Machine-learning estimates, not calculations

- cubic LaB$_{6}$(111)/rhombohedral InF$_{3}$(01$\bar{1}$2) stack: ML-predicted r2SCAN+rVV10 (remark: this method failed a lab check: work of separation) work of separation 0.79 J/m²